Estimated by a model fitted to DFT

compound  symmetry  system  theory  remark  result
Si  -  -1 state of substitutional I on the Si sublattice diffusing with a Si vacancy, diamond-cubic  surrogate r2SCAN  -  migration barrier 1.88 eV
4H-SiC  -  complex of C on the Si site and Ti in place of one Si atom  ML-HSE06  -  association energy for C_Si(0) + Ti_Si(-1) → C_Si–Ti_Si(-1) 0.26 eV
α-quartz SiO2  -  1NN complex of the Fe interstitial with the Be-on-Si substitution  estimated HSE06  shallow levels aren't counted  CBM-referenced depth of ε(-1/-2) 0.55 eV
CdTe  F-43m  Ge migration by the interstitial mechanism, zinc-blende, charge +2  ML-predicted r2SCAN  -  energy barrier for diffusion (excluding formation) 0.72 eV
GaAs  -  Cr_int [0], zinc-blende  ML-predicted r2SCAN  -  long-range migration barrier 0.57 eV
wurtzite GaN  -  Be_i interstitial beside a vacant N site  ML-predicted HSE06  -  binding energy (attraction positive) for v_N(-1) + Be_i(+2) → v_N–Be_i(+1) 2.68 eV
polar orthorhombic HfO2  -  In on Hf's site next to K on Hf's site  ML-estimated HSE06  shallow levels aren't counted  -1/-2 thermodynamic level (from VBM) 1.25 eV
beta-Si3N4  -  indium in place of one silicon atom next to an oxygen atom at an interstitial site  estimated HSE06  shallow levels aren't counted  -1/-3 thermodynamic level (from VBM) 2.99 eV
bixbyite In2O3  -  Cu_In-Ge_In pair  surrogate HSE06  -  energy gain upon Cu_In(-2) + Ge_In(+1) → Cu_In–Ge_In(-1) 0.82 eV
zinc-blende GaSb  -  titanium substituting for gallium paired with a Ni_i interstitial  estimated HSE06  -  binding energy for E_F pinned at the valence band's top 0.06 eV
rock-salt MgO  -  In on Mg's site next to a vacancy of Mg  estimated HSE06  shallow levels aren't counted  transition level above valence band (+1/0) 0.39 eV
AlN  P63mc  Se migration by the interstitial mechanism, wurtzite, charge 0  ML-estimated r2SCAN  -  long-range migration barrier 1.44 eV
zinc-blende SiGe  F-43m  single Si vacancy adjacent to Pt substituting for Si, an ordered alloy  ML-estimated HSE06  -  binding energy of the +1 complex 0.79 eV
theta-Al2O3  -  gallium replacing an aluminum atom next to phosphorus on the aluminum site  ML-HSE06  shallow levels aren't counted  transition level for 0/-2 relative to the VBM 5.78 eV
Sc2O3  -  +4 state of Zr_i, bixbyite  ML-r2SCAN  -  migration barrier 2.38 eV
rhombohedral LaAlO3  R-3c  complex of a C_La substitution and a vacant oxygen site  ML-estimated HSE06  shallow levels aren't counted  CBM-referenced depth of ε(-3/-4) 0.37 eV
rutile SnO2  -  substitutional Mg on the Sn sublattice paired with a vacant O site  ML-HSE06  -  complex binding energy for total charge +1 1.69 eV
monoclinic ZrO2  -  K on Zr's site next to W on Zr's site  surrogate HSE06  shallow levels aren't counted  -1/-2 thermodynamic level below the CBM 1.56 eV
zinc-blende InP  F-43m  Na in place of one In atom paired with S replacing a P atom  surrogate HSE06  -  pair binding energy for a Fermi level at mid-gap 1.1 eV
zinc-blende ZnS  -  -1 state of substitutional Sc on the Zn sublattice diffusing with a Zn vacancy  ML-estimated r2SCAN  -  migration barrier 1.42 eV
BN  F-43m  substitutional Ga on the N site next to a single B interstitial  estimated HSE06  -  association energy for Ga_N(+2) + B_i(+1) → Ga_N–B_i(+3) 0.82 eV
crystalline InGaZnO4, with Ga and Zn ordered in rows  -  nearest-neighbor pair of Zr substituting for Zn and Zn in place of one Ga atom  ML-HSE06  -  neutral binding energy 3.17 eV
zinc-blende ZnTe  -  first-neighbour pair formed by Al occupying one Zn site and interstitial Ni  ML-HSE06  -  neutral-state association energy 0.12 eV